These calculated values have been blurred a little, so none is exact.

According to approximate r2SCAN+rVV10 with HSE06 band edges, the electron barrier for Fe(110) on Hf-ended SrHfO3(101) (orthorhombic perovskite structure) equals 2.2 eV.
For reference, the approximate DFT-r2SCAN lowest energy found relative to the nearest pair (charge +1, 3.78 Å apart) for N on O's site next to a vacancy of O in anatase TiO2 (I41/amd) (remark: N_O–v_O(+1) is lower with its parts further apart; a level of N_O–v_O may be missing) is 0.0 eV.
In the approximate DFT-HSE06 description of migration of the Br interstitial in bulk 2H-MoS2 (+1 charge state) (remark: The test that the top is a first-order saddle didn't settle), the migration barrier (within the (0 0 1) plane) is about 0.12 eV.
Approximate DFT-HSE06 predicts the binding energy (positive if they attract) (v_Sn(-2) + v_Sn(-2) + 2 h⁺ → v_Sn–v_Sn(-2)) for a Sn monovacancy neighboring a Sn monovacancy (V_Sn–V_Sn) in α-SnO (remark: the host may rearrange around v_Sn–v_Sn(-2)) to be 0.04 eV.
The approximate r2SCAN+rVV10 with HSE06 band edges number for the electron barrier from the lower sheet into the upper of the zirconium nitride chloride/Mo0.25W0.75Te2 vdW heterojunction (remark: unreliable, as it has next to no gap) is -1.30 eV.
Within the approximate DFT-HSE06 approximation, the transition level below conduction band (+1/0) for a substitutional Ga dopant neighboring a Cr interstitial defect (Ga_Si–Cr_i) in Si takes the value about 1.1 eV.
If approximate DFT-HSE06 is used for Be in place of Ga or In at the interface of In0.25Ga0.75N on GaN(0001) (2.85×10¹⁴ per cm²), the resulting segregation energy (from the interior of GaN) is about -0.2 eV.
In the case of the PtTeSe/WTeSe vdW heterojunction, the electron barrier from the lower sheet into the upper from approximate r2SCAN+rVV10 with HSE06 band edges is about -0.28 eV.
Evaluating the binding energy (positive if they attract) (between neutral defects) for O-site N neighboring an O monovacancy (N_O–V_O) in monoclinic HfO2 (P2_1/c) with approximate DFT-HSE06 gives about 3.04 eV.
Approximate HSE06 + SOC predicts the electron barrier from the first layer into the second for the Al0.1875Ga0.8125Sb/Al0.625Ga0.375Sb heterojunction on Al0.1875Ga0.8125Sb(001) to be about 0.46 eV.
Approximate r2SCAN+rVV10 with HSE06 band edges | trigonal silicon ditelluride (01-11) on a cubic germanium telluride (100) substrate (remark: this method failed a lab check: a barrier's change between two metals on one substrate) | hole barrier | about 0.0 eV
